Estimates for ideal, clean interfaces

ML-predicted r²SCAN+rVV10 gives a film of CdP₂(100) (Pna2₁) on Ga₂AsP(100) (P-4m2) [zincblende (110)] a work of separation of 1.05 J m-2.
ML-predicted r²SCAN+rVV10 gives a film of SiGe(110) (F-43m) on ZnSnF₆(01-12) (R-3) a work of separation of 0.7 J m-2.
ML-predicted r²SCAN+rVV10 gives Pt(111) on a corundum-type Ga₂O₃(11−20) substrate (remark: this method failed a lab check: a work of adhesion's change between two substrates) a work of separation of 1.59 J m-2.
ML-predicted r²SCAN+rVV10 gives Pm-3m FeCo(110) on Cmcm CaPtO3(110) (remark: this method failed a lab check: work of separation) a work of separation of 3.19 J m-2.